Estimates for ideal, clean interfaces

* Be(0001)/V₃B₄(110): surrogate r2SCAN+rVV10 work of separation W_sep 3.51 J m-2
* LaNi₂(111)/LiGa(100): surrogate r2SCAN+rVV10 work of separation W_sep 2.25 J m-2
* Cu₃Sn(100)/MgAu(111): surrogate r2SCAN+rVV10 work of separation W_sep 1.83 J m-2
* Ag(100)/In(001): surrogate r2SCAN+rVV10 work of separation W_sep 1.7 J m-2